Estimated by a model fitted to DFT

Formula  Space group  System  Theory  Result
HfZrO4  Pc  Mn on Hf's site next to interstitial H, an ordered alloy  ML-predicted HSE06  binding energy evaluated at the conduction band's bottom -0.1 eV
monoclinic ZrO2  P21/c  Se in place of one O atom next to Sr on the Zr site  ML-HSE06  binding energy of the complex formed via Se_O(0) + Sr_Zr(-2) → Se_O–Sr_Zr(-2) 0.39 eV
zinc-blende InP  F-43m  complex of substitutional Li on the In sublattice and interstitial Be  estimated HSE06  stabilization energy of the pair in Li_In(-2) + Be_i(+2) → Li_In–Be_i(0) 2.12 eV
Ge-I  -  complex of a single B atom replacing Ge and Sb occupying one Ge site at nearest-neighbour separation  estimated HSE06  binding energy (positive if they attract) (between neutral defects) 1.09 eV
litharge-type SnO  -  single N interstitial in the first coordination shell of Ta on the Sn sublattice  ML-predicted HSE06  binding energy, neutral complex from neutral partners 1.36 eV
h-BN  P63/mmc  one K atom in an interstitial position with Ti occupying one B site as its nearest neighbour  ML-predicted HSE06  binding energy for Ti_B(0) + K_i(+1) → Ti_B–K_i(+1) 0.87 eV
monoclinic HfO2  -  As_O-Cr_i complex  ML-estimated HSE06  binding energy associated with As_O(+5) + Cr_i(+3) → As_O–Cr_i(+8) -2.07 eV
diamond  -  Au on C's site next to Be on C's site  estimated HSE06  pair binding energy for a Fermi level at the valence band's top 5.55 eV
GaSb-I  -  chromium interstitial paired with a H_i interstitial  ML-HSE06  charge-neutral pair binding energy 1.21 eV
gallium arsenide  -  As vacancy complexed with vanadium at an interstitial site  surrogate HSE06  association energy for (V<sub>As</sub>-vanadium<sub>i</sub>)<sup>2+</sup> from V<sub>As</sub><sup>1+</sup> + vanadium<sub>i</sub><sup>1+</sup> (positive if bound) 1.01 eV
rutile SnO2  -  As_O-H_i complex  ML-HSE06  binding energy of the +4 complex -0.72 eV
zinc-blende ZnSe  F-43m  Re at a site normally held by Zn and Na at an interstitial site on neighbouring sites  ML-estimated HSE06  binding energy (attraction positive) for Re_Zn(+2) + Na_i(+1) → Re_Zn–Na_i(+3) -0.68 eV